Estimates from a network trained on simulations

Within ML-r²SCAN+rVV10 with HSE06 band edges, GeS monolayer/VSe₂ (remark: this method failed a lab check) is found to have a ΦBn of 1.9 eV.

PdS₂ monolayer/Ca₂N was studied in ML-r²SCAN+rVV10 with HSE06 band edges (remark: this method failed a lab check), where its ΦBn equals 0.7 eV.

PdS₂ monolayer/Rh (100) was studied in ML-r²SCAN+rVV10 with HSE06 band edges (remark: this method failed a lab check), where its ΦBn equals 0.8 eV.

Within ML-r²SCAN+rVV10 with HSE06 band edges, ZrSe₂ monolayer/In (001) (remark: this method failed a lab check) is found to have a ΦBn of 0.2 eV.

Within ML-r²SCAN+rVV10 with HSE06 band edges, phosphorene monolayer/As (011̄2) (remark: this method failed a lab check) is found to have a ΦBn of 0.6 eV.

PbI₂ monolayer/TiSe₂ was studied in ML-r²SCAN+rVV10 with HSE06 band edges (remark: this method failed a lab check), where its ΦBn equals 1.3 eV.

Within ML-r²SCAN+rVV10 with HSE06 band edges, GaS monolayer/Mo (111) (remark: this method failed a lab check) is found to have a ΦBn of 1.0 eV.

GaS monolayer/Ta (110) was studied in ML-r²SCAN+rVV10 with HSE06 band edges (remark: this method failed a lab check), where its ΦBn equals 1.6 eV.

Within ML-r²SCAN+rVV10 with HSE06 band edges, SnS monolayer/Pt₃Sn (111) (remark: this method failed a lab check) is found to have a ΦBn of 1.1 eV.

Within ML-r²SCAN+rVV10 with HSE06 band edges, BiOI monolayer/IrO₂ (110) (remark: this method failed a lab check) is found to have a ΦBn of 0.0 eV.

Within ML-r²SCAN+rVV10 with HSE06 band edges, HfSe₂ monolayer/Co (0001) (remark: this method failed a lab check) is found to have a ΦBn of 0.2 eV.

arsenene monolayer/Cu (110) was studied in ML-r²SCAN+rVV10 with HSE06 band edges (remark: this method failed a lab check), where its ΦBn equals 0.6 eV.

Within ML-r²SCAN+rVV10 with HSE06 band edges, monolayer WSi2N4 on ZrN(100) (remark: this method failed a lab check) is found to have a ΦBn of 0.0 eV.

PdS₂ monolayer/NbC (100) was studied in ML-r²SCAN+rVV10 with HSE06 band edges (remark: this method failed a lab check), where its ΦBn equals 0.6 eV.

SnO monolayer/IrO₂ (110) was studied in ML-r²SCAN+rVV10 with HSE06 band edges (remark: this method failed a lab check), where its ΦBn equals 2.2 eV.

monolayer SnO on RuAl(110) was studied in ML-r²SCAN+rVV10 with HSE06 band edges (remark: this method failed a lab check), where its ΦBn equals 1.9 eV.

Within ML-r²SCAN+rVV10 with HSE06 band edges, WSi₂N₄ monolayer/Rh (110) (remark: this method failed a lab check) is found to have a ΦBn of 0.7 eV.

Within ML-r²SCAN+rVV10 with HSE06 band edges, h-BN monolayer/Re (0001) (remark: this method failed a lab check) is found to have a ΦBn of 2.2 eV.

ZrNCl monolayer/ZrC (100) was studied in ML-r²SCAN+rVV10 with HSE06 band edges (remark: this method failed a lab check), where its ΦBn equals 0.1 eV.

SnSe₂ monolayer/Pd (100) was studied in ML-r²SCAN+rVV10 with HSE06 band edges (remark: this method failed a lab check), where its ΦBn equals 0.1 eV.

Within ML-r²SCAN+rVV10 with HSE06 band edges, arsenene monolayer/HfN (100) (remark: this method failed a lab check) is found to have a ΦBn of 0.4 eV.

Within ML-r²SCAN+rVV10 with HSE06 band edges, MoSSe monolayer (S side down)/VSe₂ (remark: this method failed a lab check) is found to have a ΦBn of 0.8 eV.

monolayer PtS2 on Au(110) was studied in ML-r²SCAN+rVV10 with HSE06 band edges (remark: this method failed a lab check), where its ΦBn equals 0.8 eV.

Within ML-r²SCAN+rVV10 with HSE06 band edges, PtTe₂ monolayer/ZrSiTe (remark: this method failed a lab check) is found to have a ΦBn of 0.9 eV.

Within ML-r²SCAN+rVV10 with HSE06 band edges, α-In₂Se₃ monolayer (tetrahedral In down)/Os (0001) (remark: this method failed a lab check) is found to have a ΦBn of 0.1 eV.

ZrS₂ monolayer/Mg (0001) was studied in ML-r²SCAN+rVV10 with HSE06 band edges (remark: this method failed a lab check), where its ΦBn equals 0.3 eV.

Within ML-r²SCAN+rVV10 with HSE06 band edges, MoSe₂ monolayer/TaN (110) (remark: this method failed a lab check) is found to have a ΦBn of 0.6 eV.

Within ML-r²SCAN+rVV10 with HSE06 band edges, MoSe₂ monolayer/TaS₂ (remark: this method failed a lab check) is found to have a ΦBn of 1.8 eV.

PbI₂ monolayer/TaSe₂ was studied in ML-r²SCAN+rVV10 with HSE06 band edges (remark: this method failed a lab check), where its ΦBn equals 1.4 eV.

Within ML-r²SCAN+rVV10 with HSE06 band edges, h-BN monolayer/TiSe₂ (remark: this method failed a lab check) is found to have a ΦBn of 4.0 eV.

monolayer PtSe2 on Ag(111) was studied in ML-r²SCAN+rVV10 with HSE06 band edges (remark: this method failed a lab check), where its ΦBn equals 0.7 eV.

HfSe₂ monolayer/Cd (101̄0) was studied in ML-r²SCAN+rVV10 with HSE06 band edges (remark: this method failed a lab check), where its ΦBn equals 0.2 eV.